# ML estimates (not simulated directly)

formula, space group, system, theory, remark, result
Cs₄HfO₈Pd₂(001) surface, No. 119, -, an ML model of the study of adsorption in HSE06 (starting from r2SCAN's structures), -, adsorption energy of CO by HSE06 -0.5 eV
BGa₂RhSi₆(110) surface, No. 42, -, an ML model of the study of adsorption in HSE06 (starting from r2SCAN's structures), -, adsorption energy of H by HSE06 -0.7 eV
AuCl₆Rh, No. 50, -, ML-r2SCAN meta-GGA, -, energy of formation -0.6 eV/atom
"Ni₃Al in contact with amorphous ZrO₂, interfacial oxygen 7 nm⁻²", -, -, ML-r2SCAN meta-GGA, a learned potential made the glass; this method failed a lab check, effective work function 4.7 eV
Ta₃In in contact with amorphous SiO₂, -, -, ML-r2SCAN meta-GGA, a learned potential made the glass; this method failed a lab check, effective work function 4.1 eV
single-layer InSe/Pt(110), -, -, ML-r2SCAN+rVV10, -, unrelaxed work of separation 1.3 J/m²
B₄MgSc, No. 191, -, "ML-r2SCAN, quasi-harmonic to first order", -, mean linear thermal expansion at 300 K by r2SCAN 8 10⁻⁶/K
Cr4SnC2S, P-6m2, -, ML-r2SCAN meta-GGA, -, energy of formation -0.2 eV/atom
Al₂MgPt₂Rh(0001) surface, No. 164, -, ML-r2SCAN meta-GGA, -, work function 3.8 eV
SnBaTe2, Cmc21, -, ML-HSE06 hybrid DFT, -, electronic permittivity 10
stannite-type Cu₂FeSe₄Sn(001) surface, -, from the bulk band edges, ML-r2SCAN meta-GGA, -, ionization energy 4.9 eV
amorphous SiO₁.₄₅N₀.₃₆/InSb, -, -, ML-r2SCAN with hybrid band edges, a learned potential made the glass; this method failed a lab check, electron barrier 4.5 eV
amorphous Mo92Ba8 oxide, -, -, ML-r2SCAN+rVV10, a learned potential made the glass, Young's modulus 39 GPa
Co2CuGa3, P4/mmm, -, ML-r2SCAN meta-GGA, -, shear modulus 64 GPa
crystalline Ru₃Rh in contact with amorphous ZrO₂, -, -, ML-r2SCAN meta-GGA, a learned potential made the glass, unrelaxed work of separation 1.6 J/m²
crystalline MoZrN₂ in contact with amorphous HfSiO₄, -, -, ML-r2SCAN meta-GGA, a learned potential made the glass, unrelaxed work of separation 1.6 J/m²